Estimates, from a fitted model

For each compound: ML-estimated direct gap [eV]; ML-estimated Debye θ [K]; ML-estimated mean atomic volume [Å³]; ML-estimated thermal conductivity κ [W/(m K)]; ML-estimated formation enthalpy per atom [eV/atom]
BiSF | 2.36, 200, 20.1, 1.3, -1.30
GeS0.86Se0.14 | 1.54, 270, 21.0, 1.4, -0.34
Na2HgBr4 | 3.50, 120, 30.3, 0.53, -1.29
YWN3 | 2.52, 370, 14.26, 7.4, -1.06
Ta0.27Hf0.5N0.73O1.5 | 3.64, 390, 12.29, 3.6, -2.49
Cd0.97Cu0.03O (space group No. 225) | 2.11, 340, 12.98, 6.2, -1.30
CsTaO3 | 4.35, 260, 17.42, 3.2, -2.87
SrHg2P2 | 0.79, 210, 23.8, 2.1, -0.52